Machine-learning estimates, not calculations

* InP (indium phosphide), interstitial W diffusion, neutral: ML-estimated HSE06 hybrid DFT migration barrier 1.22 eV